# Properties predicted by machine learning for possibly hypothetical materials

In0.4375Al0.5625As0.4375P0.5625/Al0.0625Ga0.9375As0.6875P0.3125 interface on a (001) AlAs substrate
functional: ML-HSE06 + SOC
remark: this method failed a lab check
electron barrier from the first layer into the second: 0.0 eV